{"compound": "Ba8Al8H8Pd7Pt", "space_group": "P3m1", "method": "ML-r2SCAN+rVV10", "density [g/cm³]": 5.61}
{"compound": "ZnTi2O6", "space_group": "Pbcn", "method": "ML-HSE", "density [g/cm³]": 4.71}